Machine-learning estimates, not calculations

ML-predicted HSE06 predicts that interstitial Cl next to interstitial Fe in c-Si has a binding energy of the 0 complex of 0.7 eV.
ML-predicted HSE06 predicts that a single Sc atom replacing Si and the Li interstitial on neighbouring sites in α-quartz SiO2 in P3221 has a binding energy (attraction positive) for Sc_Si(-1) + Li_i(-1) → Sc_Si–Li_i(-2) of 0.01 eV.